Approximate values: calculated results with some random noise added.

The value we adopt for the approximate r2SCAN segregation energy (from the interior of GaSb) of substitutional Sc on the Ga site at the InAs/GaSb(001) interface (1.33×10¹⁴ cm⁻²) is -0.1 eV.
Question: For the Al impurity in Pd at T = 800 K, what is the free energy of segregation to grain boundaries in approximate r2SCAN? Answer: -0.3 eV.
According to approximate r2SCAN+rVV10 with HSE06 band edges, the valence offset (film less substrate) for Fm-3m CaF2(111) on I4/mmm Na4OI2(001) equals about -4.45 eV.
The approximate r2SCAN prediction for the upper bound on the migration barrier (in all three dimensions) of interstitial Ni diffusion in Be1 O1 (P63mc, no. 186, wurtzite, charge state 0) is about 1.49 eV.
Approximate r2SCAN free energy of segregation to grain boundaries for the Br impurity in Pt at T = 500 K: -1.0 eV.
